A fitted model's guesses (not calculations)

## monoclinic BaReO₃ [P2₁/c], (100) surface
an ML model of the study of adsorption in HSE06+D4 (starting from r²SCAN's structures) results
ΔE_ads(OH) at the HSE06-D4 level: -0.82 eV